# Predictions of a model fitted to DFT for known or invented materials (not calculations)

* HfO<sub>2</sub> with an Ir<sub>3</sub>Mg overlayer: ML-r²SCAN (remark: a learned potential made the glass) ideal work of separation with unrelaxed surfaces 2.85 J m⁻²
* Mg4HgS5 (P21/c): ML-r2SCAN+rVV10 Tr(κ<sub>L</sub>)/3 of the isotopically pure material at room temperature (BTE, r2SCAN functional) 2.29 W m⁻¹ K⁻¹
* rhombohedral Sc<sub>4</sub>Ca<sub>3</sub>O<sub>8</sub> (No. 166): ML-r²SCAN shear elastic modulus 95 GPa
* monoclinic Se<sub>6</sub>O<sub>11</sub>F<sub>2</sub> (No. 5): ML-r²SCAN m<sub>e</sub>* 2.8 mₑ
* LaYSiO5 (#14), Al_Si defect: ML-HSE (remark: further charges may be stable) acceptor ionization energy (0/-1) 0.80 eV
* tetragonal GaPd<sub>2</sub>Ba<sub>5</sub> (No. 140): ML-r²SCAN Drude plasma energy ħΩ_p 1.72 eV
* glassy Ge-Al-Y-O-N (cation ratio Ge:Al:Y = 89:8:3, N/(N+O) = 0.31): ML-HSE (remark: a learned potential made the glass) predicted bandgap with tail states 3.54 eV
* amorphous As59Ga6Se35: an ML model of a learned potential ρ 4.48 g/cc
* rhombohedral SnZnRu<sub>4</sub>Nb<sub>2</sub>(01-18) (No. 166): ML-r²SCAN surface energy γ 2.41 J m⁻²
* monoclinic Ga<sub>5</sub>Ag<sub>3</sub>Te<sub>4</sub>S<sub>12</sub> (No. 15): ML-r2SCAN+rVV10 effective mass of holes 1.69 mₑ
* tetragonal NaF<sub>3</sub> (No. 107): ML-r2SCAN, quasi-harmonic to first order mean linear thermal expansion coefficient at room temperature from r2SCAN 34.8 ×10⁻⁶ K⁻¹
* cubic HfTe<sub>2</sub> (No. 227): ML-r²SCAN bulk resistivity at room temperature 83 micro-ohm cm
* K3TlAc2O6 (C2/m): ML-r²SCAN total (electronic + ionic) dielectric constant 16.5
* HfZrGe2As2 (P4mm), (210) surface: ML-GGA-PBEsol work function φ 4.45 eV
* tetragonal Pt<sub>8</sub>Te (No. 139): ML-r²SCAN predicted band-gap energy 0.00 eV
* ZnS0.375Se0.3125Te0.3125/GaAs on Ge(110): ML-HSE06 + spin-orbit coupling (remark: this method failed a lab check) CBO (GaAs − ZnS<sub>0.375</sub>Se<sub>0.3125</sub>Te<sub>0.3125</sub>) -0.14 eV
* GaSb<sub>0.6875</sub>As<sub>0.3125</sub>/In<sub>0.625</sub>Al<sub>0.375</sub>As<sub>0.6875</sub>Sb<sub>0.3125</sub> interface, strained to GaSb (001): ML-HSE06 + spin-orbit coupling (remark: this method failed a lab check) VBO (GaAs<sub>0.3125</sub>Sb<sub>0.6875</sub> − In<sub>0.625</sub>Al<sub>0.375</sub>As<sub>0.6875</sub>Sb<sub>0.3125</sub>) 0.42 eV
* monoclinic TcMoBr<sub>7</sub> (No. 13): ML-r2SCAN+rVV10 m<sub>e</sub>* 6.8 mₑ
* Ti<sub>3</sub>C<sub>2</sub>Cl<sub>2</sub> contact to 1L ZrS<sub>2</sub>: ML-r2SCAN+rVV10 with HSE06 band edges (remark: this method failed a lab check) Schottky barrier height for electrons 0.25 eV
* 1L MoSe<sub>2</sub> with an Y<sub>0.9</sub>Si<sub>0.1</sub>O<sub>1.55</sub> overlayer: ML-r2SCAN with hybrid band edges (remark: a learned potential made the glass; this method failed a lab check) CBO (Y<sub>0.9</sub>Si<sub>0.1</sub>O<sub>1.55</sub> − MoSe<sub>2</sub>) 3.06 eV
* LaThCo4B4 (Cmmm): ML-r²SCAN Drude plasma energy ħΩ_p 3.46 eV
* Ba2ZnSbN (P21/m): ML-HSE high-frequency dielectric constant 8.2
* amorphous Ge33Sb10Te44Se13: an ML model of a learned potential ρ 5.37 g/cc
* orthorhombic CaPoO<sub>3</sub> (No. 33): ML-r²SCAN effective mass of holes 2.88 mₑ